These notes report only estimates from a machine-learned model of what the named methods would give, not calculations or measurements. Some random noise has been added.

For reference, the ML-estimated HSE06 defect-defect binding energy for the 1NN complex of Ge occupying one Zn site with an extra O atom between lattice sites in zinc-blende ZnSe (remark: all defects neutral) is 2.8 eV.
In the case of a single B interstitial in the first coordination shell of the N-on-As substitution in AlAs (F-43m) (remark: all defects neutral), the pairwise binding energy from ML-estimated HSE06 is 2.79 eV.
Density functional theory with ML-estimated HSE06 puts the defect-defect binding energy for the nearest-neighbour configuration of a single Ru atom replacing Al and Ru at an interstitial site in Al2O3 (C2/m) (remark: all defects neutral) at 1.6 eV.
Density functional theory with ML-estimated HSE06 puts the binding energy (cost of moving the two defects far apart, all species neutral) for a defect pair in bixbyite Sc2O3 with an interstitial Mn atom next to the Ca_Sc substitutional defect at 4.8 eV.
Based on ML-estimated HSE06, the neutral-pair binding energy for the 1NN complex of Mg on the Ca sublattice with the F monovacancy in fluorite CaF2 is estimated at about 0.43 eV.
We consider the first-neighbour pair formed by Pt at an interstitial site and the S_O substitutional defect in crystalline InGaZnO4, with Ga and Zn ordered in rows, for which the ML-estimated HSE06 neutral complex binding energy is 0.4 eV.
When substitutional Sc on the Ca site with one S atom in an interstitial position as its nearest neighbour in fluorite CaF2 (remark: all defects neutral) is treated with ML-estimated HSE06, the binding energy is 6.4 eV.
Here the pair binding energy (neutral charge states, negative if unbound) for the nearest-neighbour configuration of a vacancy on the As sublattice and Ge substituting for Ga in In0.5Ga0.5As, with In and Ga in alternate (001) planes (the real alloy is mostly random) is given by ML-estimated HSE06 as 0.62 eV.
For a complex of a vacancy on the Zn sublattice and the C-on-S substitution at nearest-neighbour separation in ZnS, ML-estimated HSE06 gives the binding energy (neutral pair relative to its separate neutral parts, positive if bound) as 2.25 eV.
As for a pair of adjacent defects in BN (F-43m) comprising the C-on-N substitution and Bi substituting for N, the neutral binding energy (referenced to the two isolated neutral defects, positive if pairing is favoured) with ML-estimated HSE06 comes out at about 2.4 eV.
Modelling Ti at an interstitial site in the first coordination shell of one P atom in place of a host O atom in HfO2 (Pca21) with ML-estimated HSE06, one finds that the complex binding energy (sum of the two neutral formation energies minus that of the neutral pair) is 4.3 eV.
